# Properties predicted by machine learning for known or invented materials

## I-4 ZnAl2Se4 (100)/C2/m Ga2O3 (100) heterojunction
ML-r2SCAN+rVV10 with HSE06 band edges results
VBO (film relative to the substrate): 0.42 eV

## amorphous hafnium lanthanum phosphorus zinc oxide (La/(Hf+La+P+Zn) = 0.32, P/(Hf+La+P+Zn) = 0.09, Zn/(Hf+La+P+Zn) = 0.04)
ML-r2SCAN+rVV10 results
remark: a learned potential made the glass
modulus of elasticity: 105 GPa

## Fm-3m Pt (111)/Fm-3m NaCl (100) interface, lattice match 2
ML-r2SCAN+rVV10 with HSE06 band edges results
remark: this method failed a lab check
n-SBH: 3.45 eV

## R-3c TeO3 (01-12)/R-3 CrGeTe3 (0001) heterojunction
ML-r2SCAN+rVV10 with HSE06 band edges results
VBO (film relative to the substrate): -2.79 eV

## Na26H26Br2N4O2 in P-1
ML-HSE06 results
estimated bandgap: 1.62 eV

## amorphous As22Ga11S56Se11
ML-HSE06 results
remark: a learned potential made the glass
estimated energy gap excluding band tails: 2.30 eV

## Ac2SiSe(001) surface in No. 141
an ML model of the study of adsorption in HSE06 (starting from r2SCAN+rVV10's structures) results
HSE06 adsorption energy of CO: -0.84 eV

## Rh4MoCa7F32 in No. 12
ML-r2SCAN results
CBM effective mass: 16.2 m_e